Surrogate-model predictions

An extra, interstitial S atom beside a K interstitial in bulk 2H-MoS2 was studied in ML-HSE06, where its pair binding energy for a Fermi level at mid-gap equals 0.28 eV.